Learned estimates of DFT results for materials that may not exist (not simulated directly)

We ran ML-r2SCAN and r2SCAN+rVV10 on Co1 Ga1 In4 P4 Sb2 (space group P-4m2) and found that its optical dielectric constant is 14.9.
When Na3Ti3Ge2P4S18 (space group C2/c) is calculated with ML-r2SCAN meta-GGA, the optical dielectric constant is 5.59.
When Sn(OH)Br (space group Pnma) is calculated with ML-HSE06 hybrid DFT, the optical dielectric constant is 4.51.
When Ag1 F1 Ra1 Se1 (space group P4/nmm) is calculated with ML-HSE06 hybrid DFT, the optical dielectric constant is 4.89.
When GdIrO3 (space group Cmcm) is calculated with ML-r2SCAN meta-GGA, the optical dielectric constant is 7.23.
We ran ML-HSE06 hybrid DFT on Ca1 O24 Po8 Sr7 (space group Pnma) and found that its optical dielectric constant is 4.66.
When Al1 Ge1 N3 Zn1 (space group P21) is calculated with ML-r2SCAN meta-GGA, the r2SCAN high-frequency relative permittivity is 4.94.
When C15H12N6O3Zn (space group P-1) is calculated with ML-HSE06 hybrid DFT, the optical dielectric constant is 2.89.
We ran ML-HSE06 hybrid DFT on Ce1 Cl6 Cr1 In2 (space group I4/mmm) and found that its optical dielectric constant is 4.00.
When Fe2GeO4 (iron orthogermanate) (space group Fd-3m) is calculated with ML-HSE06, on the structure from r2SCAN+U, the optical dielectric constant is 4.13.
When K3 O6 Pt1 Sr2 (space group C2/m) is calculated with ML-r2SCAN meta-GGA, the optical dielectric constant is 5.52.
When La2 O5 Pd1 (space group Pnma) is calculated with ML-r2SCANh, the optical dielectric constant is 5.58.
We ran ML-HSE06 hybrid DFT on Zn5In2S8 (space group I-4m2) and found that its optical dielectric constant is 5.30.
When BaSeO4 (space group C2/m) is calculated with ML-HSE06 hybrid DFT, the optical dielectric constant is 2.60.
When Al1 K3 Te3 (space group P21/c) is calculated with ML-r2SCAN meta-GGA, the r2SCAN high-frequency relative permittivity is 4.13.
When Li1 Na1 O1 (space group I4/mmm) is calculated with ML-r2SCAN meta-GGA, the r2SCAN high-frequency relative permittivity is 2.71.
When Ge5 Hf1 N9 Y1 (space group I-43m) is calculated with ML-r2SCAN meta-GGA, the r2SCAN high-frequency relative permittivity is 5.68.
When Rb2SnF6 (rubidium hexafluorostannate) (space group Immm) is calculated with ML-r2SCAN meta-GGA, the r2SCAN high-frequency relative permittivity is 1.96.
We ran ML-HSE06 hybrid DFT on Ba2MgI3Br3 (space group P-3m1) and found that its optical dielectric constant is 3.61.
When Ba3W2O9 (space group R-3c) is calculated with ML-r2SCAN+U, the optical dielectric constant is 3.93.
We ran ML-HSE06 hybrid DFT on wurtzite-derived cadmium tin nitride and found that its optical dielectric constant is 7.04.
We ran ML-r2SCAN meta-GGA on Au5 S4 Tl3 (space group R-3m) and found that its optical dielectric constant is 8.4.
When As2 O8 Tl1 Y1 (space group P-1) is calculated with ML-HSE06 hybrid DFT, the optical dielectric constant is 3.58.
When B2 Ca1 Cu1 O5 (space group C2/c) is calculated with ML-r2SCAN meta-GGA, the optical dielectric constant is 3.36.
When KAlO2 (space group Cmmm) is calculated with ML-r2SCAN meta-GGA, the r2SCAN high-frequency relative permittivity is 2.57.
When Be2 Mg4 Mn1 Se7 (space group P3) is calculated with ML-r2SCAN and HSE06, the optical dielectric constant is 4.80.
We ran ML-HSE06, on the structure from r2SCAN on Li2GdYF8 (space group I-4) and found that its ε_∞ (HSE06) is 2.18.
When P2Te2Se (space group R-3m) is calculated with ML-HSE06+D3, the optical dielectric constant is 31.0.
When Re2O4Cl5 (space group P1) is calculated with ML-HSE06 hybrid DFT, the optical dielectric constant is 3.14.
We ran ML-r2SCAN meta-GGA on N2 Se1 Sr1 W1 (space group P1) and found that its optical dielectric constant is 8.5.
We ran ML-r2SCAN meta-GGA on ZnUO4 (zinc uranate) (space group Pbcm) and found that its optical dielectric constant is 4.96.
When Nb6 Ra2 Sr1 Te18 (space group P-1) is calculated with ML-r2SCAN meta-GGA, the optical dielectric constant is 13.6.